Machine-learning estimates, not calculations

| Formula | Symmetry | System | Functional | Remark | Result |
|---|---|---|---|---|---|
| Si-I | - | Bi on a lattice site complexed with Nb on a lattice site | surrogate HSE06 hybrid DFT | shallow levels aren't counted | transition level above valence band (+2/+1) 0.53 eV |
| c-In2O3 | - | N on the O site complexed with S on the O site | ML-estimated HSE06 hybrid DFT | - | binding energy (positive if they attract) (N_O(-1) + S_O(0) → N_O–S_O(-1)) 0.15 eV |
| 2H-MoS2 | - | O on the S site complexed with Se on the S site | surrogate HSE06 hybrid DFT | - | binding energy (positive if they attract) (between neutral defects) 0.01 eV |
| GaN | P63mc | F migration by the interstitial mechanism, wurtzite, charge +1 | ML-predicted HSE06 hybrid DFT | - | migration barrier 2.2 eV |
| alpha-Al2O3 | R-3c | Be on the Al site complexed with Zn on the Al site | ML-HSE06 hybrid DFT | - | binding energy (positive if they attract) (Be_Al(+1) + Zn_Al(+1) → Be_Al–Zn_Al(+2)) 0.13 eV |
| rutile TiO2 | P42/mnm | Ba on Ti's site next to Ta on Ti's site | ML-estimated HSE06 hybrid DFT | shallow levels aren't counted | transition level above valence band (+2/+1) 0.32 eV |
| C | Fd-3m | migration of the Ag_C–V_C pair, diamond-cubic, neutral charge state | surrogate HSE06 hybrid DFT | - | migration barrier 8.79 eV |
| polar orthorhombic HfO2 | Pca21 | Na on the Hf site complexed with H in an interstitial position | estimated HSE06 hybrid DFT | - | binding energy (positive if they attract) (Fermi level at the conduction band's bottom) 0.09 eV |
| 2H-WS2 | P63/mmc | Cl on S's site next to In on W's site | ML-estimated HSE06 hybrid DFT | shallow levels aren't counted | transition level above valence band (0/-1) 0.03 eV |
| bixbyite O3Y2 | - | O vacancy complexed with Na in an interstitial position | ML-HSE06 hybrid DFT | shallow levels aren't counted | transition level above valence band (+2/+1) 3.51 eV |
| monoclinic Ga2O3 | - | As on the O site complexed with Y on the Ga site | ML-predicted HSE06 hybrid DFT | - | binding energy (positive if they attract) (As_O(+5) + Y_Ga(0) → As_O–Y_Ga(+5)) 0.12 eV |
| monoclinic ZrO2 | P21/c | Ge on Zr's site next to W on Zr's site | ML-predicted HSE06 hybrid DFT | - | binding energy (positive if they attract) (Fermi level at the host's own trapped hole's level) 0.06 eV |
| zircon-type O4SiZr | - | Ca on the Zr site complexed with La on the Zr site | ML-estimated HSE06 hybrid DFT | shallow levels aren't counted | transition level above valence band (+1/0) 0.17 eV |
| 3C-SiC | F-43m | Cl on C's site next to O on C's site | estimated HSE06 hybrid DFT | - | binding energy (positive if they attract) (Cl_C(+3) + O_C(+2) → Cl_C–O_C(+5)) -2.24 eV |
| rutile SnO2 | P42/mnm | Hf on Sn's site next to interstitial Co | surrogate HSE06 hybrid DFT | shallow levels aren't counted | transition level above valence band (+2/+1) 2.1 eV |
| alpha-quartz O2Si | - | Na on the Si site complexed with S on the O site | estimated HSE06 hybrid DFT | shallow levels aren't counted | transition level above valence band (+1/-1) 2.74 eV |
| OSn | P4/nmm | W diffusing interstitially, tetragonal, 2+ charge state | ML-estimated HSE06 hybrid DFT | - | migration barrier 1.22 eV |
| β-N4Si3 | - | Re on the Si site complexed with Zn on the Si site | estimated HSE06 hybrid DFT | shallow levels aren't counted | transition level above valence band (0/-1) 1.92 eV |
| AsGa | F-43m | Hf diffusing interstitially, zinc-blende, 4+ charge state | estimated r2SCAN meta-GGA | - | migration barrier 2.29 eV |
| 2H-Se2W | P63/mmc | Ga on the Se site complexed with Na on the W site | surrogate HSE06 hybrid DFT | - | binding energy (positive if they attract) (Ga_Se(0) + Na_W(-1) → Ga_Se–Na_W(-1)) 1.38 eV |
| cubic O3Sc2 | - | Ga on the Sc site complexed with Co in an interstitial position | ML-HSE06 hybrid DFT | - | binding energy (positive if they attract) (Ga_Sc(-2) + Co_i(0) → Ga_Sc–Co_i(-2)) 0.81 eV |
| hexagonal La2O3 | - | O antisite on the La site complexed with Ni in an interstitial position | ML-estimated HSE06 hybrid DFT | - | binding energy (positive if they attract) (O_La(-2) + Ni_i(0) → O_La–Ni_i(-2)) 2.06 eV |
| HfZrO4 | Pc | Ag on Hf's site next to Y on Zr's site, an ordered alloy | estimated HSE06 hybrid DFT | shallow levels aren't counted | transition level above valence band (-2/-3) 1.82 eV |
| alpha-quartz GeO2 | P3121 | Cd on Ge's site next to Ti on Ge's site | estimated HSE06 hybrid DFT | - | binding energy (positive if they attract) (between neutral defects) 0.57 eV |